ML-r2SCAN predicts that a (311)-oriented surface of ordered Hf0.5Ti0.5Zn [No. 225] has a surface formation energy of 2.1 J/m^2.

ML-HSE06 + SOC gives Zn0.9375Cd0.0625S0.375Se0.625/AlP on Ge(001) (remark: this method failed a lab check) an Ec(AlP) - Ec(Zn0.9375Cd0.0625S0.375Se0.625) of -0.3 eV.

ML-r2SCAN predicts that amorphous Si0.78Al0.15B0.07O1.89 (remark: a learned potential made the glass) has a static dielectric constant of 4.1.

ML-r²SCAN+rVV10 gives ordered Hg0.5Zn0.5Se [No. 122] (temperature: 300 K) an isotopically pure lattice thermal conductivity of 0.8 W/mK.

ML-r2SCAN gives HfTiBiP [No. 164] an enthalpy of formation of -0.9 eV/atom.

ML-r2SCAN predicts that HgSe [C2/c] (at 300 K) has an isotopically pure lattice thermal conductivity of 0.7 W/mK.

ML-r²SCAN+rVV10 with HSE06 band edges predicts that cubic LaS(100) on an orthorhombic Pb3O4(110) substrate (remark: this method failed a lab check) has a Schottky barrier to the conduction band of 0.0 eV.

ML-r²SCAN+rVV10 with HSE06 band edges gives Pt3Sn(111) on LaScO3(100) a Schottky barrier to the conduction band of 3.0 eV.

ML-r2SCAN gives Na3Tl [No. 139] an enthalpy of formation of -0.1 eV/atom.

ML-r²SCAN+rVV10 gives amorphous In0.62P0.38O1.88 (remark: a learned potential made the glass) an E of 79 GPa.

ML-r2SCAN predicts that Ru3SiC [Pm-3m] has a shear elastic modulus of 152 GPa.

ML-r²SCAN+rVV10 predicts that a film of orthorhombic ZrSi2(010) on cubic Mg3P2(110) (remark: this method failed a lab check) has a W_sep of 1.7 J/m^2.

ML-r2SCAN predicts that Fr3K9B24O40Br4 [No. 8] has an estimated E_gap of 4.9 eV.

ML-r2SCAN gives a (103)-oriented surface of SmRh2Ge2 [No. 139] a workfunction of 4.2 eV.

ML-HSE06 + SOC predicts that the Si0.6875Ge0.21875Sn0.09375/Si1−xGex (x = 0.0625) interface on Ge(110) (remark: this method failed a lab check) has an Ec(Si0.9375Ge0.0625) - Ec(Si0.6875Ge0.21875Sn0.09375) of -0.2 eV.

ML-r2SCAN gives a (30-31)-oriented surface of Pu2Sb [No. 194] a surface formation energy of 0.9 J/m^2.